Crystal & Functional & Remark & Hole injection barrier [eV] \\
\hline
Sc$_5$Sn$_3$ deposited on β-Ga$_2$O$_3$(100) & ML-r2SCAN with HSE06 band edges & this method failed a lab check & 4.15 \\
ZrSi on AlGaN2(10-10) & ML-r2SCAN with HSE06 band edges & this method failed a lab check & 2.59 \\
Hf$_3$Si$_2$ deposited on c-BN(110) & ML-r2SCAN with HSE06 band edges & this method failed a lab check & 2.80 \\
Nb$_3$Te deposited on H-terminated diamond(111) & ML-r2SCAN with HSE06 band edges & this method failed a lab check & 0.51 \\
NiSb deposited on H-terminated diamond(100) & ML-r2SCAN with HSE06 band edges & this method failed a lab check & 0.25 \\
HfPd3 on GaN(000-1) & ML-r2SCAN with HSE06 band edges & this method failed a lab check & 2.09 \\
AuZn on SiGe(110) & ML-r2SCAN with HSE06 band edges & this method failed a lab check & 0.17 \\
ZrNi3 on 6H-SiC(000-1) & ML-r2SCAN with HSE06 band edges & this method failed a lab check & 1.76 \\
YRh$_2$ deposited on GaSb(110) & ML-r2SCAN with HSE06 band edges & this method failed a lab check & 0.26 \\
Hf$_2$Ga$_3$ deposited on Ga$_2$AsSb(001) & ML-r2SCAN with HSE06 band edges & this method failed a lab check & 0.31 \\
RuSb deposited on AlGaN$_2$(000-1) & ML-r2SCAN with HSE06 band edges & this method failed a lab check & 1.49 \\
Pt deposited on diamond(111) & ML-r2SCAN with HSE06 band edges & this method failed a lab check & 1.08 \\
VIr on AlN(0001) & ML-r2SCAN with HSE06 band edges & this method failed a lab check & 2.55 \\
Rh2Sn on GaN(0001) & ML-r2SCAN with HSE06 band edges & this method failed a lab check & 2.15 \\
Y$_2$Au deposited on 4H-SiC(0001) & ML-r2SCAN with HSE06 band edges & this method failed a lab check & 1.88 \\
Cr$_3$Ge deposited on Ga$_2$AsSb(001) & ML-r2SCAN with HSE06 band edges & this method failed a lab check & 0.20 \\
HfZn$_2$ deposited on Si(100), with As segregation & ML-r2SCAN with HSE06 band edges & this method failed a lab check & 0.87 \\
YRh on InGaP2(001) & ML-r2SCAN with HSE06 band edges & this method failed a lab check & 1.18 \\
V$_2$Ga$_5$ deposited on GaAs(110) & ML-r2SCAN with HSE06 band edges & this method failed a lab check & 0.59 \\
ErPt3 on AlGaN2(0001) & ML-r2SCAN with HSE06 band edges & this method failed a lab check; 4f levels left out & 2.12 \\
Sc3In on GaSb(001) & ML-r2SCAN with HSE06 band edges & this method failed a lab check & 0.38 \\
ZrIr$_3$ deposited on Ge(100) & ML-r2SCAN with HSE06 band edges & this method failed a lab check & 0.13 \\
ZrPt$_3$ deposited on β-Ga$_2$O$_3$(-201) & ML-r2SCAN with HSE06 band edges & this method failed a lab check & 3.98 \\
HfGe on BeTe(001) & ML-r2SCAN with HSE06 band edges & this method failed a lab check & 0.72 \\